Crystal; Symmetry; Functional; Predicted least direct gap [eV]
Li₂Mg₂₄Mn₃Ni₈O₃₈; P3m1, #156; ML-r²SCAN+U; 1.1
MoBO₃; R3̄c, #167; ML-GW (G₀W₀@HSE06); 4.2